- CdSSe2Zn2 [Cmc2_1]: ML-r2SCAN+rVV10 energy of formation -0.83 eV per atom